# Estimates from a network trained on simulations

Formula  Symmetry  Method  Static dielectric constant
monoclinic K3CoRh2Se6  C2/m  ML-r2SCAN+rVV10  13.2
rhombohedral tricalcium tungstate  R-3  ML-r2SCAN meta-GGA  13.3